{"compound": "Na(110)–La-terminated X1 oxyorthosilicate-type La₂SiO₅(010) interface", "method": "ML-r²SCAN+rVV10 with HSE06 band edges", "φBn [eV]": 1.28}
{"compound": "amorphous In53Ga23Zn14Ba10 oxide", "method": "ML-r²SCAN+rVV10", "remark": "a learned potential made the glass", "Young modulus [GPa]": 93}
{"compound": "Lu₁₆CaSi₁₄", "space_group": "P4/nmm, no. 129", "system": "(001)-oriented surface", "method": "ML-r²SCAN", "E_vac − EF [eV]": 2.82}
{"compound": "Sr₂Pb₅Te₈", "space_group": "C2/m, no. 12", "system": "(100)-oriented surface", "method": "ML-r²SCAN+rVV10", "surface energy γ [J/m²]": 0.34}